K2TiTeO6 (R3) / ML-r2SCAN (remark: without LO-TO splitting) / highest-frequency Γ mode without LO–TO splitting: 722 1/cm
triclinic K$_{2}$ZnSb(SH)S$_{3}$ (P$\bar{1}$), P replacing S (P$_{\mathrm{S}}$) / ML-DD-RSH-CAM (remark: further charges may be stable) / (0/-1) defect level above the top of the valence band: 2.18 eV
NiP4O11 (P-1) / ML-HSE06 / estimated bandgap: 6.08 eV
cubic La$_{3}$TiN (Pm$\bar{3}$m), Ti–La antisite pair, charge: 0 / ML-r²SCAN+rVV10 / ΔE for site exchange of a nearby atom pair: 2.04 eV
monoclinic Ti$_{4}$Mn$_{9}$In$_{3}$ (11$\bar{1}$) surface (P2$_{1}$/c) / an ML model of the study of adsorption in HSE06 (starting from r²SCAN's structures) / hybrid-DFT (HSE06) adsorption energy for *H: -0.94 eV
BAs(001) covered by RhSn / ML-r²SCAN with HSE06 band edges (remark: this method failed a lab check) / φ$_{Bn}$: 1.45 eV
rhombohedral Sr$_{2}$TeS (10$\bar{1}$4) surface (R$\bar{3}$m) / ML-r2SCAN / VBM depth below vacuum: 4.42 eV
Sc2MnAg (P4/mmm) / ML-r2SCAN / shear modulus: 32.5 GPa
cubic silver (Ag) (I$\bar{4}$3m), Cu in dilute solid solution / ML-r2SCAN / enthalpy of solution from the pure element: 0.40 eV
orthorhombic zirconium diphosphide (ZrP$_{2}$) (Pnma) / ML-r2SCAN / K$_{0}$: 129 GPa
Y2FeCo3Si4 (C222) / ML-r2SCAN / K$_{0}$: 149 GPa
Ac2MnZrS6 (I4/m) / ML-r2SCAN (remark: without LO-TO splitting) / highest-frequency Γ mode without LO–TO splitting: 361 1/cm